Ta5NiB2 (I4/mcm) by ML-r2SCAN -> incompressibility 248 GPa